# Neural-network predictions for real and hypothetical materials (not calculations)

ML-r²SCAN+rVV10 with HSE06 band edges run on Cr2Se2IBr (P3m1, no. 156), Cr vacancy defect (Vac_Cr) (remark: further charges may be stable) finished: transition level ε(0/−) measured from the VBM = 0.48 eV
ML-r²SCAN with HSE06 band edges run on alumina (Pbcn, no. 60), Mg substituting for Al (Mg_Al) (remark: further charges may be stable) finished: transition level ε(0/−) measured from the VBM = 1.63 eV
ML-r²SCAN+rVV10 with HSE06 band edges run on Na3TaSe2S2 (Cmm2), Ta on Na's site (remark: further charges may be stable) finished: transition level ε(0/−) measured from the VBM = 3.03 eV
ML-HSE06 run on Sr5Ge2N6 (C2/c, no. 15), Sc substituting for Ge (Sc_Ge) (remark: further charges may be stable) finished: transition level ε(0/−) measured from the VBM = 0.64 eV